Values estimated by a neural network for materials that may not exist:

According to ML-r2SCAN+U, MnBaTeO6 (P-31c) has an effective mass of holes of 7.9 m₀.
At the ML-r2SCAN+U level, CaAl2Sb2(PO4)6 (C2/m) shows an effective mass of holes of 5.0 m₀.
According to ML-DFT-r2SCAN, TiZr2N4 (P4_122) has an effective mass of holes of 0.90 m₀.
According to an ML model of a calculation of effective masses (r2SCAN on HSE06+D3's structure, without spin-orbit coupling), Ga6In8S21 (P2_1/m) has an avg. mh* of 3.02 m₀.